Machine-learning estimates, not calculations

I4/mcm Ta2Ni(110) on top of Ibam SiSe2(010) | ML-r²SCAN+rVV10 (remark: this method failed a lab check: work of separation) | work of separation 2.55 J/m²
P-3m1 CaMg2As2(10-11) on top of Pnnm In4Se3(010) | ML-r²SCAN+rVV10 | work of separation 0.37 J/m²
Pm-3m TiIr3(110) on P63/mmc WB2(0001) | ML-r²SCAN+rVV10 | work of separation 6.21 J/m²
P-62m TaN(10-11) on Pm-3m LaCd(110) | ML-r²SCAN+rVV10 | work of separation 2.77 J/m²
P6_3/mmc Ti(0001) on top of P2/c ScNbO4(110) | ML-r²SCAN+rVV10 (remark: this method failed a lab check: work of separation) | work of separation 2.77 J/m²
Pm-3n Nb3Ge(110) on I-42d CuBS2(101) | ML-r²SCAN+rVV10 (remark: this method failed a lab check: work of separation) | work of separation 3.22 J/m²
P4/mmm NbIr(101) on top of Pm-3m ScAl3(100) | ML-r²SCAN+rVV10 | work of separation 3.98 J/m²
P2_13 CoSi(110) on top of Pm-3m SrTiO3(110) | ML-r²SCAN+rVV10 (remark: this method failed a lab check: work of separation) | work of separation 1.27 J/m²
Im-3m Ta(100) on top of P6_3/mmc Tm(0001) | ML-r²SCAN+rVV10 | work of separation 3.34 J/m²
P6_3/mmc Dy(10-10) on top of P6/mmm ScB2(0001) | ML-r²SCAN+rVV10 | work of separation 4.32 J/m²
P6/mmm BaAg5(11-21) on top of P6/mmm YCu5(10-10) | ML-r²SCAN+rVV10 | work of separation 1.87 J/m²
Fd-3m YPt2(110) on top of P4_2/mnm MgF2(100) | ML-r²SCAN+rVV10 (remark: this method failed a lab check: work of separation) | work of separation 1.01 J/m²
Pm-3m VRh3(100) on top of P6/mmm YB2(11-20) | ML-r²SCAN+rVV10 | work of separation 4.15 J/m²
I4/mcm V5Si3(100) on top of F-43m BP(110) | ML-r²SCAN+rVV10 (remark: this method failed a lab check: work of separation) | work of separation 3.21 J/m²
Pmn2_1 Ag3PS4(100) on top of I4_1/a CaMoO4(101) | ML-r²SCAN+rVV10 | work of separation 0.51 J/m²
Cmcm FeAl6(001) on top of Pm-3m NdCd(110) | ML-r²SCAN+rVV10 | work of separation 2.2 J/m²
I4/mmm Ba3In2O6(001) on top of P4_2/mnm MgH2(100) | ML-r²SCAN+rVV10 | work of separation 0.76 J/m²
Pt3Sn(111) on Ni2B(112) (CuAl2 structure) | ML-r²SCAN+rVV10 (remark: this method has passed no lab check, and failed one on pairs that react) | work of separation 3.46 J/m²
P-421c Pd4S(001) on I4/mcm Nb5Ge3(211) | ML-r²SCAN+rVV10 | work of separation 4.42 J/m²
Pm-3m NbO(100) on top of I-4 Cu2ZnGeTe4(001) | ML-r²SCAN+rVV10 (remark: this method failed a lab check: work of separation) | work of separation 2.48 J/m²
Pm-3m TiRu(111) on top of P6/mmm CoSn(10-10) | ML-r²SCAN+rVV10 | work of separation 3.45 J/m²
Pm-3m Ni3Si(110) on top of Pm-3m TmAu(110) | ML-r²SCAN+rVV10 | work of separation 3.91 J/m²
R32 Ni3Se2(10-11) on P63/mmc CaIn2P2(10-10) | ML-r²SCAN+rVV10 (remark: this method failed a lab check: work of separation) | work of separation 0.62 J/m²
Fd-3m Ti2C(110) on top of R-3m PdCoO2(01-12) | ML-r²SCAN+rVV10 | work of separation 3.78 J/m²
Pm-3m Ca3SnO(110) on top of Cmcm InI(010) | ML-r²SCAN+rVV10 | work of separation 0.77 J/m²
P6_3/mmc Zr3Al3C5(0001) on top of Pm-3m ScAl3(111) | ML-r²SCAN+rVV10 | work of separation 2.65 J/m²
Pnma Cr3C2(100) on top of I4/mcm KInTe2(110) | ML-r²SCAN+rVV10 (remark: this method failed a lab check: work of separation) | work of separation 1.99 J/m²
Fm-3m LuN(100) on top of R-3m NaYS2(10-11) | ML-r²SCAN+rVV10 | work of separation 0.62 J/m²
Fm-3m Na2Te(111) on top of R-3m Sb2Te3(0001) | ML-r²SCAN+rVV10 | work of separation 0.27 J/m²
C2/m Sc2Si2O7(010) on F-43m YNiSb(110) | ML-r²SCAN+rVV10 | work of separation 1.59 J/m²
F-43m CuI(110) on top of Fm-3m PbTe(100) | ML-r²SCAN+rVV10 | work of separation 0.23 J/m²
I-42m Cu2ZnGeS4(001) on top of 4H SiC(11-20) | ML-r²SCAN+rVV10 | work of separation 1.4 J/m²